Surrogate-model predictions

P63/mmc Ti2GaN(0001) on R3c ZnSnO3(11-20)
functional: ML-predicted r2SCAN+rVV10
remark: this method failed a lab check: work of separation
work of interfacial separation: 4.9 J/m^2

C2/m TaAs2(20-1) on I4/mcm Zr2Si(001)
functional: ML-predicted r2SCAN+rVV10
work of interfacial separation: 3.6 J/m^2

ScPt₃(111)/ZrW₂(111) stack
functional: ML-predicted r2SCAN+rVV10
work of interfacial separation: 5.2 J/m^2

InGaSb₂(100) [zincblende (110)]/ZrSiO₄(100) stack
functional: ML-predicted r2SCAN+rVV10
work of interfacial separation: 0.4 J/m^2

HfTe₂(0001)/Sb₂TeSe₂(0001) stack
functional: ML-predicted r2SCAN+rVV10
remark: this method failed a lab check: work of separation
work of interfacial separation: 0.3 J/m^2

B₆P(101̄1)/Rh₂S₃(010) stack
functional: ML-predicted r2SCAN+rVV10
work of interfacial separation: 3 J/m^2

SrMg(110)/Nb₃Se₄(101̄0) stack
functional: ML-predicted r2SCAN+rVV10
work of interfacial separation: 1.4 J/m^2

R-3m RbTmO2(10-14) on C2/m AlNbO4(110)
functional: ML-predicted r2SCAN+rVV10
work of interfacial separation: 1.3 J/m^2

Sr₂NBr(101̄4)/AgInSe₂(110) stack
functional: ML-predicted r2SCAN+rVV10
work of interfacial separation: 0.8 J/m^2

TiGa₃(112)/Ca₂ZnN₂(001) stack
functional: ML-predicted r2SCAN+rVV10
remark: this method failed a lab check: work of separation
work of interfacial separation: 1.7 J/m^2

Fe₄N(100)/GaSb(100) stack
functional: ML-predicted r2SCAN+rVV10
remark: this method failed a lab check: work of separation
work of interfacial separation: 2.7 J/m^2

NbRh₃(100)/Cu₃Au(110) stack
functional: ML-predicted r2SCAN+rVV10
work of interfacial separation: 4.1 J/m^2

I4/mmm TaNi2(110) on C2/m As2Te3(001)
functional: ML-predicted r2SCAN+rVV10
remark: this method failed a lab check: work of separation
work of interfacial separation: 2.5 J/m^2

Lu₂Si₂O₇(110)/MoO₃(100) stack
functional: ML-predicted r2SCAN+rVV10
work of interfacial separation: 0.5 J/m^2

CrSb(0001)/LaCu₂(0001) stack
functional: ML-predicted r2SCAN+rVV10
work of interfacial separation: 3 J/m^2

Cu₂WS₄(001)/NaLuS₂(101̄4) stack
functional: ML-predicted r2SCAN+rVV10
work of interfacial separation: 0.4 J/m^2